chalcopyrite LiAlTe2, Si_Al by ML-DD-RSH-CAM (remark: further charges may be stable) → transition level below conduction band (0/-1) 1.09 eV